Estimates, from a fitted model

For each compound: ML-estimated effective electron mass [m_e]; ML-estimated atomic volume [Å^3]; ML-estimated ΔH_f [eV per atom]
Be0.95Cd0.05SnAs2 (space group I-42d) is 0.223, 22.0, -0.19
Cu0.0725Cd1.3775In1.1Ge0.45O4 is 0.221, 12.81, -1.7
Li3GdBr6 is 14.8, 25.7, -1.9
HgBi1.9Sc0.1S4 is 0.256, 25.1, -0.36
TbTeCl is 0.63, 28.5, -2.0
BaBe2P2 is 0.428, 18.29, -0.8
Ce2Cr2CdS8 is 3.72, 21.3, -1.5
Cd1.45In1.1Sn0.423C0.027O4 is 0.205, 12.83, -1.7
Sr3In1.75Al0.25P4 is 0.263, 26.2, -1.0
Ba2CdSb2 (space group P63/mmc) is 0.342, 36.9, -1.0
In0.05Ga0.95As is 0.054, 22.9, -0.40
SrZn2HfTe2S3 is 0.482, 25.2, -1.3
SbS is 0.361, 25.5, -0.27
Rb3P is 0.183, 40.6, -0.34
InGaZn2S5 (space group P6_3/mmc, no. 194) is 0.231, 21.2, -0.9
Al0.92Ga0.08N (space group P63mc) is 0.352, 10.54, -1.6
Tb2SiBi2O8 is 0.75, 13.91, -2.7
KBeSb (space group P6_3/mmc, no. 194) is 0.440, 27.4, -0.33
K2SI6 is 0.385, 38.8, -0.64
AlInSb2 is 0.070, 31.2, -0.21
TlNdS2 is 0.88, 27.3, -1.7
Cd0.59Hg0.41Te is 0.0437, 33.7, -0.36
CeSeI is 8.3, 32.7, -2.0
Ag3BiS3 (space group R3m) is 0.419, 22.1, -0.21
Y2TeO2 is 1.74, 19.02, -3.3
CsAg2Br3 is 0.384, 32.8, -1.0
ScWN3 is 0.83, 12.80, -1.0
Mg2C is 0.297, 13.51, -0.06
CsIn5Se8 is 0.187, 30.2, -0.77
Sn0.44Pb0.56Se is 0.062, 28.0, -0.47
YCd3P3 is 0.398, 22.8, -0.63
Cd1.45In1.05Co0.05Sn0.45O4 is 0.201, 12.84, -1.7